Throughout this document, values are a machine-learned model's estimates of what the named functional would produce, not calculations or measurements. Some random noise has been added.

The segregation energy per dopant atom obtained with surrogate r2SCAN for the B interstitial at the interface between a-La2O3 and Ge (001) (remark: an idealized interface; a learned potential made the glass) is -3.26 eV.
Going by surrogate r2SCAN, the interface segregation energy (referenced to the dopant inside the semiconductor, negative if the best interface site attracts it) for the PtTe2/Si (110) interface with a substitutional Se atom (remark: an idealized interface) should be -2.0 eV.
For Ga occupying one Si site in the interfacial region of PdTe/Si (111) (remark: an idealized interface), the interfacial dopant segregation energy at the surrogate r2SCAN level of theory is -1.2 eV.
For the PdTe (relaxed from COD 1538227)/Si (111) heterointerface hosting Cl at an interstitial site (remark: an idealized interface), the best-site segregation energy (interface minus semiconductor interior) expected from surrogate r2SCAN is about -2.91 eV.
This section concerns the Pt interstitial at the buried interface of Zr (hcp)-covered Ge (001) (remark: an idealized interface), whose interface segregation energy (referenced to the dopant inside the semiconductor, negative if the best interface site attracts it) in surrogate r2SCAN is about -2.9 eV.
The energy of segregation (dopant at the optimal interface site minus dopant in the semiconductor) that surrogate r2SCAN assigns to the Pt (fcc)/Si (111) heterointerface hosting a single C interstitial (remark: an idealized interface) is -3.4 eV.
The surrogate r2SCAN dopant segregation energy (best interface site relative to the semiconductor interior, negative if the interface is preferred) for Zn substituting for Si at the plane of contact between Sn (white tin) and Si (001) (remark: an idealized interface) is -1.8 eV.
The surrogate r2SCAN prediction for the best-site segregation energy of interstitial Fe at the Au (fcc)/Ge (111) interface (remark: an idealized interface) is -1.6 eV.
Estimated energy of segregation (dopant at the optimal interface site minus dopant in the semiconductor) for the Hf interstitial placed at the RhSi-on-SiGe (110) interface (remark: an idealized interface) (surrogate r2SCAN): about -3.41 eV.
System: the CoSi/Si (111) interface with Sn on the Si sublattice (remark: an idealized interface); functional: surrogate r2SCAN; segregation energy per dopant atom: about -0.5 eV.
When Ag at an interstitial site located at the Si (001)/Rh2Sb (relaxed from COD 7222905) boundary (remark: an idealized interface) is treated with surrogate r2SCAN, the interfacial segregation energy (energy at the preferred interface site, taking the semiconductor interior as zero) is -2.31 eV.
The surrogate r2SCAN data give the energy of segregation (dopant at the optimal interface site minus dopant in the semiconductor) for substitutional N at the boundary between Si (110) and a film of In (body-centred tetragonal) (remark: an idealized interface) as -2.07 eV.
The surrogate r2SCAN value of the dopant segregation energy (best interface site relative to the semiconductor interior, negative if the interface is preferred) for Ni at an interstitial site sitting between the Ru (hcp) film and the Ge (001) surface (remark: an idealized interface) is about -1.2 eV.
